According to ML-DFT-r2SCAN, a dilute Si solute in Ta (Im-3m) has a solution enthalpy referenced to the pure solute element of -0.7 eV. According to ML-DFT-r2SCAN, a dilute Nb solute in Ti (P63/mmc) has a solution enthalpy referenced to the pure solute element of 0.4 eV. According to ML-DFT-r2SCAN, a dilute Ga solute in W (Im-3m) has a solution enthalpy referenced to the pure solute element of 0.7 eV. At the ML-DFT-r2SCAN level, a dilute Bi solute in face-centered cubic platinum shows a solution enthalpy referenced to the pure solute element of 0.4 eV. At the ML-DFT-r2SCAN level, a dilute Hf solute in bcc molybdenum shows a solution enthalpy referenced to the pure solute element of -0.5 eV. According to ML-DFT-r2SCAN, a dilute Zr solute in elemental tin (Fd3̄m) has a solution enthalpy referenced to the pure solute element of 1.7 eV. At the ML-DFT-r2SCAN level, a dilute Mg solute in fcc copper shows a solution enthalpy referenced to the pure solute element of 0.1 eV.